Machine-learning estimates, not calculations

monoclinic HfO2 (P21/c), vacancy–copper defect pair (V_O–Cu_i) by ML-HSE06 => binding energy (positive if they attract) (Fermi level at the conduction band's bottom) 1.47 eV
4H-SiC (P63mc), Ag on C's site next to Si on C's site by ML-predicted HSE06 => binding energy (positive if they attract) (between neutral defects) 0.7 eV
wurtzite GaN (P63mc), Sc on Ga's site next to interstitial N by ML-estimated HSE06 => binding energy (positive if they attract) (Fermi level at the valence band's top) 0.26 eV
m-ZrO2, iron–niobium defect pair (Fe_Zr–Nb_Zr) by surrogate HSE06 => binding energy (positive if they attract) (Fermi level at the host's own trapped hole's level) -0.11 eV
alpha-Al2O3 (R-3c), hafnium–tungsten defect pair (Hf_Al–W_Al) by ML-predicted HSE06 => binding energy (positive if they attract) (Hf_Al(-1) + W_Al(-2) → Hf_Al–W_Al(-3)) 1.75 eV
bixbyite In2O3 (Ia-3), nitrogen–iron defect pair (N_O–Fe_i) by ML-HSE06 => binding energy (positive if they attract) (N_O(+2) + Fe_i(+2) → N_O–Fe_i(+4)) -0.71 eV
ZnGaInO4 (P2/m), oxygen–tin defect pair (O_Zn–Sn_Ga), atomically ordered alloy by ML-estimated HSE06 => binding energy (positive if they attract) (O_Zn(0) + Sn_Ga(+1) → O_Zn–Sn_Ga(+1)) 0.27 eV
β-Ga2O3 (C2/m), Sn on Ga's site next to interstitial Ga by ML-HSE06 => binding energy (positive if they attract) (Sn_Ga(+1) + Ga_i(+1) → Sn_Ga–Ga_i(+2)) -0.23 eV